# Predictions of a model fitted to DFT for real and hypothetical materials

At the ML-HSE06+SOC level, the interface of In0.25Ga0.75As0.3125P0.6875 with In0.625Al0.0625Ga0.3125As0.625P0.375 (substrate: Al0.5Ga0.5As(001)) (remark: this method failed a lab check) shows a conduction band offset E_c(second layer) − E_c(first layer) of -0.38 eV.
At the ML-HSE06 level, non-crystalline Ga-As-Te-Sb (20 at.% As, 19 at.% Te and 18 at.% Sb, balance Ga) (remark: a learned potential made the glass) shows a predicted electronic band gap ignoring tail states of 1.57 eV.
At the ML-r²SCAN+D3 level, non-crystalline Se-Sb (21 at.% Sb, balance Se) (remark: a learned potential made the glass) shows a predicted electronic band gap ignoring tail states of 1.03 eV.
According to ML-HSE06 on a learned potential's paths, magnesium vacancy hopping in MgIrTi2 in P2_1/c, #14 (path: the easiest) has an activation energy for migration of 0.72 eV.